Estimates, from a fitted model

# ML-estimated fundamental gap [eV]; ML-estimated melting temperature T_m [K]; ML-estimated volume per atom [Å^3]
MnCd<sub>3</sub>(SCl<sub>2</sub>)<sub>2</sub> = 3.37, 976, 23.7
TeI2 = 1.48, 544, 40.2
aluminum gallium phosphide (Al<sub>0.18</sub>Ga<sub>0.82</sub>P) = 2.31, 1693, 20.3
Rb<sub>2</sub>Cu<sub>2</sub>S<sub>3</sub>O<sub>12</sub> = 2.85, 934, 14.02
Sn<sub>0.13</sub>TePb<sub>0.87</sub> = 0.18, 1141, 32.9
BiOBr<sub>0.76</sub>I<sub>0.24</sub> = 2.03, 905, 21.8
GaBi<sub>0.95</sub>Y<sub>0.05</sub>TeO<sub>6</sub> = 3.55, 1437, 12.70
Hg3IO4P = 2.82, 858, 18.50
CaReH9 = 3.81, 669, 9.06
aluminum copper bismuth selenide (Al<sub>0.4</sub>CuBi<sub>1.6</sub>Se<sub>3.5</sub>) = 0.67, 992, 24.8
olivine-type NaTbGeO<sub>4</sub> = 4.96, 1765, 14.17
Br0.05Cl0.95 = 3.09, 191, 28.1
CsSrSbTe<sub>3</sub> = 1.04, 1049, 40.3
SrHgSeI = 2.25, 999, 32.5
sodium titanium cobalt oxide (NaTi<sub>2</sub>Co<sub>3</sub>O<sub>6</sub>) = 1.72, 1585, 10.38
SFe(BiO<sub>3</sub>)<sub>2</sub> = 2.13, 1041, 14.52
Tb<sub>3</sub>SiS<sub>6</sub>Cl = 2.83, 1606, 21.7
NaSc(SO4)2 = 6.02, 1133, 12.91
AsBrCd3Se4 = 2.18, 974, 26.9
Cs0.94Li0.06MgGe3 = 0.99, 924, 27.0
Na3Y3In3IO10 = 3.67, 1751, 15.01
cadmium cobalt nickel oxide (CdCo<sub>4</sub>NiO<sub>8</sub>) = 1.48, 1731, 10.05
tin arsenide (Sn<sub>0.1</sub>As<sub>0.9</sub>) = 0.75, 799, 23.2
iron bismuth telluride (FeBiTe) = 0.14, 1057, 23.6